Calculated results with some random noise added

At the approximate HSE06 hybrid DFT level, Si on Ga's site next to Zn on Ga's site in zinc-blende GaP (F-43m) shows a binding energy (positive if they attract) (between neutral defects) of 2.26 eV.

At the approximate HSE06 hybrid DFT level, substitutional germanium on the zirconium site next to substitutional magnesium on the zirconium site (Ge_Zr–Mg_Zr) in monoclinic ZrO₂ (P2₁/c) shows a binding energy (positive if they attract) (Ge_Zr(0) + Mg_Zr(-2) → Ge_Zr–Mg_Zr(-2)) of 0.48 eV.

According to approximate HSE06 hybrid DFT, a substitutional aluminum atom next to interstitial oxygen (Al_Si–Oᵢ) in c-Si has a binding energy (positive if they attract) (Al_Si(-1) + O_i(0) → Al_Si–O_i(-1)) of -0.03 eV.

At the approximate HSE06 hybrid DFT level, Ge on Si's site next to Ti on Si's site in 4H-SiC (P63mc) shows a binding energy (positive if they attract) (Fermi level at the valence band's top) of -0.02 eV.

At the approximate HSE06 hybrid DFT level, substitutional titanium on the aluminum site next to interstitial hydrogen (Ti_Al–Hᵢ) in corundum (Al₂O₃) shows a binding energy (positive if they attract) (Ti_Al(-1) + H_i(-1) → Ti_Al–H_i(-2)) of 0.43 eV.

At the approximate HSE06 hybrid DFT level, substitutional indium on the cadmium site next to interstitial hydrogen (In_Cd–Hᵢ) in cubic CdTe shows a binding energy (positive if they attract) (between neutral defects) of 1.5 eV.

At the approximate HSE06 hybrid DFT level, substitutional boron on the aluminum site next to substitutional gallium on the aluminum site (B_Al–Ga_Al) in wurtzite AlN shows a binding energy (positive if they attract) (Fermi level at the valence band's top) of 0.35 eV.

At the approximate HSE06 hybrid DFT level, C on S's site next to Ti on Mo's site in 2H-MoS2 (P63/mmc) shows a binding energy (positive if they attract) (between neutral defects) of 0.83 eV.

At the approximate HSE06 hybrid DFT level, substitutional fluorine on the nitrogen site next to substitutional scandium on the gallium site (F_N–Sc_Ga) in wurtzite GaN (P6₃mc) shows a binding energy (positive if they attract) (between neutral defects) of 0.09 eV.

At the approximate HSE06 hybrid DFT level, Li on Zn's site next to a vacancy of Zn in wurtzite ZnO (P63mc) (remark: a level of Li_Zn(0) may be missing; Li_Zn probably holds its hole too weakly here) shows a binding energy (positive if they attract) (between neutral defects) of 1.16 eV.

According to approximate HSE06 hybrid DFT, substitutional germanium on the lanthanum site next to substitutional zirconium on the lanthanum site (Ge_La–Zr_La) in A-La₂O₃ (remark: the host may rearrange around Ge_La–Zr_La(+3)) has a binding energy (positive if they attract) (Ge_La(+1) + Zr_La(+1) + h⁺ → Ge_La–Zr_La(+3)) of 0.36 eV.

At the approximate HSE06 hybrid DFT level, substitutional scandium on the hafnium site next to substitutional titanium on the hafnium site (Sc_Hf–Ti_Hf) in HfZrO₄ (hafnium zirconium oxide) (Pc) (ordered alloy) shows a binding energy (positive if they attract) (Sc_Hf(0) + Ti_Hf(0) → Sc_Hf–Ti_Hf(0)) of 0.35 eV.

At the approximate HSE06 hybrid DFT level, substitutional fluorine on the oxygen site next to substitutional phosphorus on the silicon site (F_O–P_Si) in α-quartz SiO₂ (P3₂21) shows a binding energy (positive if they attract) (F_O(-1) + P_Si(+1) → F_O–P_Si(0)) of 3.17 eV.

At the approximate HSE06 hybrid DFT level, substitutional lithium on the zinc site next to substitutional tin on the indium site (Li_Zn–Sn_In) in InGaZnO₄ (indium gallium zinc oxide) (P2/m) (ordered alloy) shows a binding energy (positive if they attract) (Li_Zn(+1) + Sn_In(+1) → Li_Zn–Sn_In(+2)) of 0.1 eV.

At the approximate HSE06 hybrid DFT level, Hf on Ga's site next to Si on Ga's site in beta-Ga2O3 (C2/m) shows a binding energy (positive if they attract) (Fermi level at the conduction band's bottom) of 0.26 eV.

At the approximate HSE06 hybrid DFT level, a vacancy of Ge next to interstitial H in alpha-quartz GeO2 (P3121) (remark: v_Ge–H_i can rearrange into a lower defect; v_Ge can rearrange into a lower defect) shows a binding energy (positive if they attract) (between neutral defects) of 4.24 eV.